Surrogate-model predictions

ML-r2SCAN meta-GGA predicts that a CoFeGe2(10-10) slab [P6/mmm, No. 191] has a surface formation energy of 1.4 J m⁻². ML-r2SCAN+rVV10 with HSE06 band edges predicts that Pm-3m LuMg(110) on Pnma LaYO3(100) (remark: this method failed a lab check) has an Ec − EF at the interface of 1.7 eV. ML-r2SCAN+rVV10 predicts that Cr2Sc2Se3S3 [P-1, No. 2] has a bulk modulus B of 65 GPa. ML-r2SCAN meta-GGA predicts that CuRhLaGe2 [Pmm2, No. 25] has a formation energy of -0.7 eV per atom.